Properties predicted by machine learning for possibly hypothetical materials

Calculations on the (001) surface of tetragonal CdZn<sub>4</sub>Se<sub>5</sub> in I-4m2 with an ML model of the study of adsorption in HSE06 (starting from r2SCAN+rVV10's structures) yield a ΔE_S* (HSE06) of 0.97 eV.
Calculations on the (001) surface of PrTiO3 in Pnma with ML-RPBE yield an adsorption energy of atomic nitrogen at the GGA-RPBE level of -1.12 eV.
Calculations on the (011) surface of orthorhombic ZnCr<sub>5</sub>Si<sub>21</sub>Se<sub>36</sub> in C222 with an ML model of the study of adsorption in HSE06+D4 (starting from r2SCAN's structures) yield a HSE06-D4 E<sub>ad</sub> of O of -0.44 eV.
With ML-RPBE, we obtain for the (010) surface of orthorhombic BiScIrO<sub>6</sub> in P2<sub>1</sub>2<sub>1</sub>2 an adsorption energy of atomic sulfur at the GGA-RPBE level of 0.32 eV.
Calculations on the (10-1) surface of monoclinic Cu<sub>2</sub>MoO<sub>3</sub> in Pm with ML-RPBE yield an adsorption energy of atomic nitrogen at the GGA-RPBE level of 0.62 eV.
Calculations on the (101) surface of tetragonal Zn<sub>3</sub>Ge<sub>5</sub> in I4/mmm with ML-RPBE yield an adsorption energy of atomic hydrogen at the GGA-RPBE level of 0.20 eV.
Calculations on the (0001) surface of La8Zr3P in R-3m with an ML model of the study of adsorption in HSE06 (starting from r2SCAN+rVV10's structures) yield a ΔE_O* (HSE06) of -3.07 eV.
Calculations on the (112) surface of TaNbCoSi3Ge3 in P4mm with ML-r2SCAN yield a ΔE_H* (r2SCAN) of -0.52 eV.
With an ML model of the study of adsorption in HSE06+D4 (starting from r2SCAN's structures), we obtain for the (10-10) surface of rhombohedral Ta<sub>8</sub>W in R-3 a HSE06-D4 E<sub>ad</sub> of H of -1.30 eV.
With ML-RPBE, we obtain for the (10-11) surface of rhombohedral NiCuInAs in R-3m an adsorption energy of atomic oxygen at the GGA-RPBE level of 0.99 eV.
Calculations on the (01-18) surface of rhombohedral RbTa<sub>8</sub>Nb<sub>8</sub>P<sub>4</sub>C<sub>8</sub>Se<sub>8</sub> in R3m with ML-RPBE yield an adsorption energy of atomic oxygen at the GGA-RPBE level of -0.45 eV.
Calculations on the (110) surface of cubic Ni<sub>13</sub>Te<sub>3</sub> in Fd-3m with ML-r2SCAN yield a ΔE_F* (r2SCAN) of -0.79 eV.